Properties predicted by machine learning for materials that may not exist:

1. HfLu4O8 [Cmc21], interstitial O (O(i)) diffusion, ion charge: 1, path: the easiest: ML-HSE06 on a learned potential's paths migration barrier 1.0 eV
2. Bi3PaBa2 [Fddd], migration of the Ba vacancy, ion charge: 3, path: the easiest: ML-HSE06 on a learned potential's paths migration barrier 1.1 eV
3. Mn7TlO12 [Im-3], migration of the O vacancy, path: the easiest: ML-r²SCAN on a learned potential's paths migration barrier 0.9 eV
4. Fe3Sc2Gd5O20 [C2/c], migration of the Gd vacancy, ion charge: 3, path: the easiest: ML-r²SCAN+U on a learned potential's paths migration barrier 2.6 eV
5. Zn3HgS4 [I-42m], Zn migration by the vacancy mechanism, charge: 2, path: the easiest: ML-HSE06 on a learned potential's paths migration barrier 1.3 eV
6. SnSrAs2 [Fdd2], migration of the Sr vacancy, ion charge: 3, path: the easiest: ML-r²SCAN on a learned potential's paths migration barrier 0.9 eV
7. Ag [P63/mmc], migration of the Ag vacancy, path: the easiest: ML-r²SCAN on a learned potential's paths migration barrier 0.5 eV
8. Ta6Mg3O11 [P-3m1], migration of the Mg vacancy, ion charge: 2, path: the easiest: ML-r²SCAN on a learned potential's paths migration barrier 1.3 eV
9. ThBaS3 [Pm-3m], interstitial Ba (Ba(i)) diffusion, ion charge: 2, path: the easiest: ML-HSE06 on a learned potential's paths migration barrier 0.7 eV
10. Na2Mg3F8 [R-3m], Mg migration by the vacancy mechanism, charge: 1, path: the easiest: ML-HSE06 on a learned potential's paths migration barrier 0.9 eV
11. Ca3N2 [Ia-3], Ca migration by the interstitial mechanism, charge: 2, path: the easiest: ML-r²SCAN on a learned potential's paths migration barrier 0.8 eV
12. Th2NaRb3Te6 [C2/m], migration of the Rb vacancy, ion charge: 1, path: the easiest: ML-HSE06 on a learned potential's paths migration barrier 0.7 eV
13. CuAu-ordered InAgS2, migration of the Ag vacancy, ion charge: 1, path: the easiest: ML-HSE06 on a learned potential's paths migration barrier 0.6 eV
14. ZnF2 [P42/mnm], migration of the Zn vacancy, ion charge: 2, path: the easiest: ML-r²SCAN on a learned potential's paths migration barrier 0.8 eV
15. ZnAgPO4 [P21/c], migration of the Zn vacancy, ion charge: 1, path: the easiest: ML-r²SCAN on a learned potential's paths migration barrier 0.8 eV
16. Cr5N6 [P63/mcm], N migration by the vacancy mechanism, path: the easiest: ML-r²SCAN on a learned potential's paths migration barrier 2.3 eV
17. Fe12Ra2BaO21 [P-3m1], migration of the Ba vacancy, ion charge: 2, path: the easiest: ML-r²SCAN on a learned potential's paths migration barrier 2.5 eV
18. Lu2YbKSiS8 [P21/c], migration of the S vacancy, ion charge: -2, path: the easiest: ML-HSE06 on a learned potential's paths migration barrier 0.8 eV
19. Cr3Be7Sc28Se14S11 [P2/m], migration of the S vacancy, path: the easiest: ML-r²SCAN on a learned potential's paths migration barrier 3.0 eV
20. Bi2Ti [Cmcm], interstitial Bi (Bi(i)) diffusion, path: the easiest: ML-r²SCAN on a learned potential's paths migration barrier 0.2 eV
21. Pd2RhTh [Cmcm], interstitial Rh (Rh(i)) diffusion, path: the easiest: ML-r²SCAN on a learned potential's paths migration barrier 0.7 eV
22. TlNbO3 [P21/c], Nb migration by the vacancy mechanism, charge: 3, path: the easiest: ML-r²SCAN on a learned potential's paths migration barrier 2.3 eV
23. Mg4TeSe3 [P-43m], migration of the Mg vacancy, ion charge: 2, path: the easiest: ML-HSE06 on a learned potential's paths migration barrier 0.7 eV
24. NbRh3Ca3Si2O14 [P321], interstitial Ca (Ca(i)) diffusion, ion charge: 2, path: the easiest: ML-HSE06 on a learned potential's paths migration barrier 0.3 eV
25. ZrHfO4 [P-4m2], migration of the O vacancy, ion charge: -2, path: the easiest: ML-r²SCAN on a learned potential's paths migration barrier 0.3 eV
26. InBiS3 [P2/m], interstitial S (S(i)) diffusion, path: the easiest: ML-HSE06 on a learned potential's paths migration barrier 0.7 eV
27. SrCu2O4 [I41/a], O migration by the vacancy mechanism, charge: -2, path: the easiest: ML-HSE06 on a learned potential's paths migration barrier 1.3 eV
28. chalcopyrite AlGaP2, interstitial Al (Al(i)) diffusion, ion charge: 3, path: the easiest: ML-HSE06 on a learned potential's paths migration barrier 1.3 eV
29. Ti3Bi2La2O12 [Fmm2], migration of the O vacancy, ion charge: -2, path: the easiest: ML-HSE06 on a learned potential's paths migration barrier 0.5 eV
30. BaO [Fm-3m], interstitial Ba (Ba(i)) diffusion, ion charge: 2, path: the easiest: ML-HSE06 on a learned potential's paths migration barrier 0.2 eV
31. PdCrAs [P63/mmc], migration of the Cr vacancy, path: the easiest: ML-r²SCAN on a learned potential's paths migration barrier 1.3 eV
32. CaSiN2 [Pna21], migration of the Ca vacancy, ion charge: 2, path: the easiest: ML-HSE06 on a learned potential's paths migration barrier 0.9 eV